Machine-learning estimates, not calculations

W_Al + V_Al complex [-2] in zinc-blende AlAs was studied in estimated r2SCAN, where its migration enthalpy equals 2.41 eV.
Within ML-predicted r2SCAN, Hf_int^+2 in rhombohedral LiTaO3 is found to have a migration barrier of 2.26 eV.
Within estimated r2SCAN, Ag_int in the +2 charge state in MgO (rock-salt) is found to have an activation energy for migration of 1.19 eV.
Within estimated r2SCAN, the Pd_Rh–V_Rh complex in fcc Rh is found to have a migration enthalpy of 1.8 eV.
Interstitial Ge diffusion in ZrSiO4 [I41/amd] (zircon-type, charge 0) was studied in ML-r2SCAN, where its energy barrier for diffusion (excluding formation) equals 0.4 eV.
Interstitial In with charge +1 in tetragonal SrTiO3 was studied in surrogate r2SCAN, where its activation energy for migration equals 1.05 eV.
Vanadium migration by the interstitial mechanism in BeO [P63mc] (wurtzite, charge +2) was studied in ML-r²SCAN, where its migration barrier equals 1.7 eV.
Cd-site Ca with an adjacent Cd vacancy in the -2 charge state in zinc-blende CdTe was studied in ML-HSE06, where its long-range migration barrier equals 1.31 eV.